Estimates, from a fitted model

# ML-estimated bulk modulus B [GPa]; ML-estimated highest optical phonon frequency [cm⁻¹]
NaCdF₃: 57 450
CeP0.1N0.9: 134 430
Ba₂Ce: 11.7 106
YbTaSe₄: 46.4 244
Fe0.94Ni0.06: 152 314
NdNbAs₂O: 103 500
Ba₃ZnS₄: 47.5 294
Ni₂Cr₃N: 226 530
MoTaFe: 252 322
Rh₃B: 264 529
Si₀.₈Ge₀.₂O₂: 45.6 1174
V₄Cu₅Br₂O₂₀: 58 967
La3CoO: 61 292
Ni₂C: 218 740
Tm₂Ir₃: 188 237
ZrCO3: 119 1376
orthorhombic Na₂AgAuO₃ (Pnma): 51 615
Hf₀.₂Ta₀.₈C₀.₉₆₄: 321 654
SbP: 42.0 307
Na2Nd2MgS5: 49.2 303
InSe2: 32.2 244
In₀.₈Pb₀.₂: 38.0 102
cubic Ti₃FeTa (Pm-3m): 148 311
rhombohedral ordered Si₀.₇₅Sn₀.₂₅Te (R3m): 31.4 347
Dy₂Si₄CN₆: 163 1084
RuMn₂P₁₂: 132 527
AsH₅: 5.0 2491
Mn0.837Ca0.093O: 147 503
CsGaSiS₄: 20.3 585
Ta0.89Mn0.11Si: 217 494
Zr₀.₉₆Ti₀.₀₄CoP: 187 401
SnBrF: 22.2 330